Approximate values from a learned model.

[ML-r2SCAN+rVV10] monoclinic K2YBiTe4 (111) surface (space group P2/m): ionization potential = 4.80 eV
[ML-r2SCAN meta-GGA] rhombohedral Sc2NiCoO6 (10-14) surface (space group R-3): ionization potential = 6.12 eV
[ML-r2SCAN+rVV10] C2O3F6 (space group P-1), (211) surface: ionization potential = 9.22 eV
[ML-r2SCAN+rVV10] monoclinic SeOF2 (100) surface (space group P2_1): ionization potential = 8.61 eV
[ML-r2SCAN meta-GGA] rhombohedral Li6Al5Ag9O15 (10-17) surface (space group R-3m): ionization potential = 4.72 eV
[ML-r2SCAN meta-GGA] Hg2AlPSe2 (space group Cmc21), (100) surface: ionization potential = 5.67 eV
[ML-r2SCAN+rVV10] trigonal CaCd2As2 (10-11) surface (space group P-3m1): ionization potential = 4.10 eV
[ML-r2SCAN meta-GGA] Gd2ThSnO4N2 (space group Cmc21), (110) surface: ionization potential = 4.50 eV